# Values estimated by a neural network

We ran an ML model of a dielectric-dependent hybrid with spin–orbit coupling on Ba0.5Pb0.5TiO3/BaTiO3 on CaZr0.75Ti0.25O3(001) (remark: this method failed a lab check) and found that its barrier height for electrons going from the first layer to the second layer is 0.06 eV.
We ran ML-HSE06 hybrid DFT on NaCuF3 (space group P21/c) and found that its estimated band gap is 4.45 eV.